A fitted model's guesses for materials that may not exist (not first-principles results)

Task: estimate the ML-r2SCAN+rVV10 result for the cubic CaO(100)/monoclinic Ga2O3(100) interface (remark: this method failed a lab check).
Answer: work of separation (WoS) 0.86 J m⁻²

Q: What does ML-r2SCAN+rVV10 give for the cubic Cr(100)/tetragonal BaMoO4(001) interface, coincidence cell 2 (remark: this method failed a lab check)?
A: The work of separation (WoS) is 1.42 J m⁻².

Q: What does ML-r2SCAN+rVV10 give for the cubic HfO2(110)/rhombohedral Sr3P2O8(0001) interface (remark: this method failed a lab check)?
A: The work of separation (WoS) is 1.33 J m⁻².

Q: What does ML-r2SCAN+rVV10 give for P6/mmm CoSn(10-10) on Ibam Ba2ZnAs2(110), fit 2 (remark: this method failed a lab check)?
A: The work of separation (WoS) is 1.24 J m⁻².

Q: What does ML-r2SCAN+rVV10 give for the orthorhombic Mo2C(101)/cubic BAs(110) interface (remark: this method failed a lab check)?
A: The work of separation (WoS) is 2.88 J m⁻².

Task: estimate the ML-r2SCAN+rVV10 result for the cubic Mo(111)/monoclinic LaVO4(001) interface (remark: this method failed a lab check).
Answer: work of separation (WoS) 1.66 J m⁻²

Q: What does ML-r2SCAN+rVV10 give for the cubic SrZrO3(100)/ZrNiSn(100) (F-43m) interface, coincidence cell 2 (remark: this method failed a lab check)?
A: The work of separation (WoS) is 1.73 J m⁻².

Q: What does ML-r2SCAN+rVV10 give for the trigonal HfS2(0001)/orthorhombic LaYO3(001) interface (remark: this method failed a lab check)?
A: The work of separation (WoS) is 0.45 J m⁻².

Q: What does ML-r2SCAN+rVV10 give for the tetragonal Ba2ZrS4(001)/tetragonal ZrSiS(001) interface (remark: this method failed a lab check)?
A: The work of separation (WoS) is 0.47 J m⁻².

Q: What does ML-r2SCAN+rVV10 give for the cubic PrMg(110)/orthorhombic Sr2Ta2O7(010) interface (remark: this method failed a lab check)?
A: The work of separation (WoS) is 1.49 J m⁻².

Task: estimate the ML-r2SCAN+rVV10 result for the cubic Na(100)/cubic C(111) interface (remark: this method failed a lab check).
Answer: work of separation (WoS) 2.28 J m⁻²

Task: estimate the ML-r2SCAN+rVV10 result for P63/mmc Os(10-10) on P-4m2 AlGaAs2(100) [zincblende (110)], fit 2 (remark: this method failed a lab check).
Answer: work of separation (WoS) 3.19 J m⁻²